Estimates, from a fitted model

compound | ML-estimated coefficient of linear thermal expansion [10⁻⁶ K⁻¹]
Ta<sub>2.25</sub>Ti<sub>0.75</sub>Sn = 8.2
Y<sub>0.99</sub>Ca<sub>0.01</sub>FeO<sub>3</sub> (Pnma) = 10.1
phosphorus pentachloride = 33.6
Te13N2 (R-3m) = 19.5
Fe<sub>0.72</sub>Co<sub>0.28</sub>O = 11.8
Cd3 Cr1 O4 S2 (P2<sub>1</sub>/c) = 10.1
Ba4 Ge1 Se6 = 15.2
Zr(MoS4)2 = 12.9
O6 P2 S1 = 22.0
As9 Hf14 N19 = 7.5
Cs4 I10 Ir2 O1 = 35.9
Cr1 S6 Ta1 Te1 = 13.8
Li3 O7 = 31.5
CsBaBr3 = 38.5
As<sub>0.08</sub>Sb<sub>0.92</sub> = 13.2
Cs1 H2 I1 O5 = 30.7